Machine-learning estimates (not simulated directly):

When the In0.9375Al0.0625As0.875Sb0.125–InP heterointerface, pseudomorphic on GaSb(001) is calculated with ML-HSE06 + SOC (remark: this method failed a lab check), the E_v(In0.9375Al0.0625As0.875Sb0.125) - E_v(InP) is 0.34 eV.
We ran ML-HSE06 + SOC on the Ga0.875In0.125As–Al0.5Ga0.5As0.875Sb0.125 heterointerface, pseudomorphic on AlP0.5625Sb0.4375(001) (remark: this method failed a lab check) and found that its E_v(In0.125Ga0.875As) - E_v(Al0.5Ga0.5As0.875Sb0.125) is 0.13 eV.